{"compound": "rhombohedral La2GeI2(0001) covered by hexagonal potassium bismuthide (0001)", "method": "ML-r2SCAN+rVV10", "remark": "this method failed a lab check", "work of interfacial separation [J/m2]": 0.35}
{"compound": "cubic cadmium fluoride (110) covered by cubic PrHg(110)", "method": "ML-r2SCAN+rVV10", "remark": "this method failed a lab check", "work of interfacial separation [J/m2]": 2.58}
{"compound": "P63/mmc Mg(0001) on R-3c InBO3(10-11)", "method": "ML-r2SCAN+rVV10", "remark": "this method failed a lab check", "work of interfacial separation [J/m2]": 1.71}
{"compound": "monoclinic niobium diarsenide (20-1) covered by hexagonal yttrium disilicide (11-20)", "method": "ML-r2SCAN+rVV10", "remark": "this method failed a lab check", "work of interfacial separation [J/m2]": 1.55}
{"compound": "tetragonal tungsten trioxide (001) covered by tetragonal Zr3Te(110)", "method": "ML-r2SCAN+rVV10", "remark": "this method failed a lab check", "work of interfacial separation [J/m2]": 3.82}
{"compound": "cubic YNiBi(110) covered by cubic strontium fluoride (111)", "method": "ML-r2SCAN+rVV10", "remark": "this method failed a lab check", "work of interfacial separation [J/m2]": 0.73}
{"compound": "tetragonal barium molybdate (001) covered by cubic xenon(110)", "method": "ML-r2SCAN+rVV10", "remark": "this method failed a lab check", "work of interfacial separation [J/m2]": 0.19}
{"compound": "orthorhombic SrCaGe(100) covered by tetragonal TiAlN2(001) [rock salt (100)], lattice match 3", "method": "ML-r2SCAN+rVV10", "remark": "this method failed a lab check", "work of interfacial separation [J/m2]": 0.85}
{"compound": "cubic calcium oxide (100) covered by cubic SrHg(111)", "method": "ML-r2SCAN+rVV10", "remark": "this method failed a lab check", "work of interfacial separation [J/m2]": 0.62}
{"compound": "rhombohedral arsenic(0001) covered by orthorhombic titanium digermanide (001)", "method": "ML-r2SCAN+rVV10", "remark": "this method failed a lab check", "work of interfacial separation [J/m2]": 0.98}
{"compound": "cubic gallium nitride (110) covered by monoclinic gadolinium niobate (110)", "method": "ML-r2SCAN+rVV10", "remark": "this method failed a lab check", "work of interfacial separation [J/m2]": 1.45}
{"compound": "tetragonal copper dialuminide (101) covered by tetragonal NbRu(101)", "method": "ML-r2SCAN+rVV10", "remark": "this method failed a lab check", "work of interfacial separation [J/m2]": 3.78}
{"compound": "monoclinic InGa3N4(010) [wurtzite (11-20)] covered by cubic Ti3AlC(100)", "method": "ML-r2SCAN+rVV10", "remark": "this method failed a lab check", "work of interfacial separation [J/m2]": 3.41}
{"compound": "rhombohedral antimony telluride (0001) covered by hexagonal lutetium(0001)", "method": "ML-r2SCAN+rVV10", "remark": "this method failed a lab check", "work of interfacial separation [J/m2]": 2.13}
{"compound": "trigonal tantalum hemicarbide (01-11) covered by hexagonal magnesium(0001)", "method": "ML-r2SCAN+rVV10", "remark": "this method failed a lab check", "work of interfacial separation [J/m2]": 2.31}
{"compound": "rhombohedral calcium stannate (0001) covered by monoclinic strontium metaniobate (101)", "method": "ML-r2SCAN+rVV10", "remark": "this method failed a lab check", "work of interfacial separation [J/m2]": 1.08}
{"compound": "cubic lithium fluoride (100) covered by cubic TiW(100) [bcc (100)], lattice match 2", "method": "ML-r2SCAN+rVV10", "remark": "this method failed a lab check", "work of interfacial separation [J/m2]": 0.48}
{"compound": "cubic silicon(100) covered by trigonal hafnium diselenide (0001)", "method": "ML-r2SCAN+rVV10", "remark": "this method failed a lab check", "work of interfacial separation [J/m2]": 0.60}
{"compound": "indium monoselenide (0001) [P63/mmc] covered by orthorhombic niobium monoboride (001)", "method": "ML-r2SCAN+rVV10", "remark": "this method failed a lab check", "work of interfacial separation [J/m2]": 1.13}
{"compound": "orthorhombic scandium aluminate (100) covered by cubic potassium bromide (100)", "method": "ML-r2SCAN+rVV10", "remark": "this method failed a lab check", "work of interfacial separation [J/m2]": 0.49}
{"compound": "cubic lithium zinc phosphide (110) covered by rhombohedral PtCoO2(0001)", "method": "ML-r2SCAN+rVV10", "remark": "this method failed a lab check", "work of interfacial separation [J/m2]": 3.70}
{"compound": "cubic beryllium sulfide (110) covered by cubic platinum(111)", "method": "ML-r2SCAN+rVV10", "remark": "this method failed a lab check", "work of interfacial separation [J/m2]": 1.37}
{"compound": "monoclinic arsenic telluride (001) covered by cubic yttrium hexaboride (111)", "method": "ML-r2SCAN+rVV10", "remark": "this method failed a lab check", "work of interfacial separation [J/m2]": 0.58}
{"compound": "Fm-3m KF(100) on P63/mmc Zr2InN(0001)", "method": "ML-r2SCAN+rVV10", "remark": "this method failed a lab check", "work of interfacial separation [J/m2]": 0.76}
{"compound": "tetragonal strontium disulfide (100) covered by tetragonal dimolybdenum nitride (101)", "method": "ML-r2SCAN+rVV10", "remark": "this method failed a lab check", "work of interfacial separation [J/m2]": 3.09}
{"compound": "hexagonal InGaO3(0001) covered by cubic MgAu(110)", "method": "ML-r2SCAN+rVV10", "remark": "this method failed a lab check", "work of interfacial separation [J/m2]": 1.77}
{"compound": "cubic ScPt3(100) covered by cubic hafnium carbide (100), lattice match 2", "method": "ML-r2SCAN+rVV10", "remark": "this method failed a lab check", "work of interfacial separation [J/m2]": 3.07}
{"compound": "orthorhombic platinum tetrafluoride (100) covered by rhombohedral GST124(0001), lattice match 2", "method": "ML-r2SCAN+rVV10", "remark": "this method failed a lab check", "work of interfacial separation [J/m2]": 0.95}
{"compound": "tetragonal tungsten trioxide (001) covered by orthorhombic indium phosphate (011)", "method": "ML-r2SCAN+rVV10", "remark": "this method failed a lab check", "work of interfacial separation [J/m2]": 0.61}
{"compound": "rhombohedral Te4O9(0001) covered by cubic sodium chloride (100)", "method": "ML-r2SCAN+rVV10", "remark": "this method failed a lab check", "work of interfacial separation [J/m2]": 0.27}
{"compound": "cubic titanium nitride (100) covered by trigonal CaMg2Sb2(10-11)", "method": "ML-r2SCAN+rVV10", "remark": "this method failed a lab check", "work of interfacial separation [J/m2]": 0.82}
{"compound": "cubic zinc selenide (110) covered by orthorhombic Rb2PtS2(001)", "method": "ML-r2SCAN+rVV10", "remark": "this method failed a lab check", "work of interfacial separation [J/m2]": 0.28}